Approximate values from a learned model for known or invented materials (not calculations)

We ran ML-r2SCAN on LaMgB3O7 [Cmme] and found that its high-frequency relative permittivity is 3.42.
We ran ML-r2SCAN on PrSnF7 [P2_1] and found that its high-frequency relative permittivity is 2.15.
We ran ML-r2SCAN and r2SCAN+rVV10 on CsSrInS3 [Cmcm] and found that its high-frequency relative permittivity is 4.13.
When MgSO4 [Cmcm] is calculated with ML-r2SCAN+U and HSE06, the high-frequency relative permittivity is 2.47.
We ran ML-HSE06 on AuAlO2 [R-3m] and found that its high-frequency relative permittivity is 6.39.
We ran ML-HSE06 on Mn3Al2Si3O12 [Cc] and found that its high-frequency relative permittivity is 3.09.
We ran ML-r2SCAN+U and HSE06 on Mn3ReW2F18 [P-43n] and found that its high-frequency relative permittivity is 2.34.
When AgMoO3F [C2/m] is calculated with ML-HSE06, the high-frequency relative permittivity is 3.71.
When CuGaCrO4 [P4_122] is calculated with ML-HSE06, the high-frequency relative permittivity is 4.72.
When Zn2FeSbO6 [P2_1/m] is calculated with ML-HSEsol, the high-frequency relative permittivity is 4.51.
We ran ML-r2SCAN on Tl2SrAs2O7 [C2] and found that its electronic contribution to the dielectric constant from r2SCAN is 3.50.
When KAlSe2 [C2/c] is calculated with ML-r2SCAN, the high-frequency relative permittivity is 3.99.
When Ra2ScNbO6 [R-3m] is calculated with ML-r2SCAN, the high-frequency relative permittivity is 4.69.
When YW3S6 [P1] is calculated with ML-HSE06, the high-frequency relative permittivity is 10.6.
We ran ML-HSE06 on KTmGa6W3Se20 [P4/mmm] and found that its high-frequency relative permittivity is 6.13.
When BaSc2Te4 [P2/m] is calculated with ML-HSE06, on the structure from r2SCAN+rVV10, the ε∞ (HSE06) is 7.74.